{"compound": "amorphous SiO2–HfO2 dielectric stack incorporating a layer of Dy–Tl–O with cation fractions of 50% Dy and 50% Tl", "method": "ML-DFT (r2SCAN)", "remark": "a learned potential made the glass; this method failed a lab check; the HfO2 is largely crystalline", "ΔVth [V]": -0.796}